# Values estimated by a neural network for real and hypothetical materials (not first-principles results)

Sn4Sr3 (space group P6_3/m, no. 176), V_Sn center, in the growth environment that most promotes this defect by ML-r2SCAN with HSE06 band edges (remark: further charges may be stable) → E_form (EF at midgap) 1.0 eV
K6CdO4 (space group P63mc), Pr on K's site, in the growth that favours it most by ML-r2SCAN with HSE06 band edges (remark: further charges may be stable) → E_form (EF at midgap) 0.8 eV
P4Sr3 (space group Fdd2, no. 43), Co_P center, in the growth environment that most promotes this defect by ML-r2SCAN+rVV10 with HSE06 band edges (remark: further charges may be stable) → E_form (EF at midgap) 2.0 eV
CrInS2 (space group Cm, no. 8), V_S center, in the growth environment that most promotes this defect by ML-r2SCAN+rVV10 with HSE06 band edges (remark: further charges may be stable) → E_form (EF at midgap) 1.6 eV
ordered Cs0.5Rb1.5Se (space group Pmc2_1, no. 26), V_Rb center, in the growth environment that most promotes this defect by ML-r2SCAN with HSE06 band edges (remark: further charges may be stable) → E_form (EF at midgap) 0.3 eV
Na2SiS2(SH)2·4H2O (space group P-1), Sr on Na's site, in the growth that favours it most by ML-r2SCAN+rVV10 with HSE06 band edges (remark: further charges may be stable) → E_form (EF at midgap) 1.7 eV
CaO3Sr2 (space group Fddd, no. 70), Fe_i center by an ML model of the study of a defect (r2SCAN, against HSE06's band edges) (remark: further charges may be stable) → defect formation energy (DFE) with EF at the center of the band gap, under defect-favoring growth conditions 3.5 eV
GeNb2O6 (space group C2/c, no. 15), Cr_Nb center by an ML model of the study of a defect (r2SCAN, against HSE06's band edges, with one trapped carrier's self-interaction removed) (remark: further charges may be stable) → defect formation energy (DFE) with EF at the center of the band gap, under defect-favoring growth conditions 0.6 eV
Cr3Na3S8Si (space group R-3m, no. 166), Na_Si center, in the growth environment that most promotes this defect by ML-r2SCAN with HSE06 band edges (remark: further charges may be stable) → E_form (EF at midgap) 1.7 eV
Ca2N2S (space group I4/mmm, no. 139), N_S center, in the growth environment that most promotes this defect by ML-r2SCAN with HSE06 band edges (remark: further charges may be stable) → E_form (EF at midgap) 2.1 eV
MoS2 (space group P6_3/mmc, no. 194), Re_Mo center by an ML model of the study of a defect (r2SCAN+rVV10, against HSE06's band edges) (remark: further charges may be stable) → defect formation energy (DFE) with EF at the center of the band gap, under defect-favoring growth conditions 0.7 eV
TeZn (space group F-43m, no. 216), Bi_Te center, in the growth environment that most promotes this defect by ML-r2SCAN+rVV10 with HSE06 band edges (remark: further charges may be stable) → E_form (EF at midgap) 0.6 eV
Cl9Cs5Nb2Se4 (space group Immm, no. 71), H_i center, in the growth environment that most promotes this defect by ML-r2SCAN+rVV10 with HSE06 band edges (remark: further charges may be stable) → E_form (EF at midgap) 1.5 eV
BaTe2O6 (space group Cmcm), Pd on Te's site by an ML model of the study of a defect (r2SCAN, against HSE06's band edges, with one trapped carrier's self-interaction removed) (remark: further charges may be stable) → defect formation energy (DFE) with EF at the center of the band gap, under defect-favoring growth conditions 2.2 eV
Ga4GeO8 (space group C2/m, no. 12), Si_Ga center, in the growth environment that most promotes this defect by ML-r2SCAN with HSE06 band edges (remark: further charges may be stable) → E_form (EF at midgap) -0.7 eV
GeMgO5Ti (space group C2/c, no. 15), V_Mg center by an ML model of the study of a defect (r2SCAN, against HSE06's band edges) (remark: further charges may be stable) → defect formation energy (DFE) with EF at the center of the band gap, under defect-favoring growth conditions 2.1 eV